Formula	Space group	Case	Theory	Remark	Result
Na2RhH5	Pnma	(121) surface	an ML model of the study of adsorption in HSE06+D4 (starting from r²SCAN's structures)	-	energy of adsorption of chlorine from D4-corrected HSE06 -0.75 eV
iron vanadium molybdenum oxide (Fe₂VMoO₆)	P2₁/c, no. 14	(010) facet, from the bulk band edges	ML-r²SCAN+U	-	valence band maximum below the vacuum level 5.22 eV
MgZnSiO4	Pnma	-	ML-r2SCAN	-	static k value 8.7
high-temperature BaGeO₃	-	K_Ba center	ML-DD-RSH-CAM	further charges may be stable	(0/1−) thermodynamic transition level above the valence band edge 2.54 eV
Sr2CuTaO6	C2/m	neutral O vacancy, O-rich	ML-PBE0	-	E_form 1.49 eV
K₂SnCl₆ (111) deposited on tetragonal BaTiO₃ (100)	-	-	ML-r²SCAN+rVV10	this method failed a lab check	work of separation 0.45 J m-2
SiO₂-La₂O₃-ZrO₂ glass (18.6 mol% ZrO₂ and 9.3 mol% La₂O₃, balance SiO₂)	-	-	ML-r²SCAN with HSE06's shift	a learned potential made the glass; this method failed a lab check	estimated Tauc optical gap 6.00 eV
ScPd3 on ZnO(10-10)	-	-	ML-r²SCAN with HSE06 band edges	this method failed a lab check	Schottky barrier Φn -0.26 eV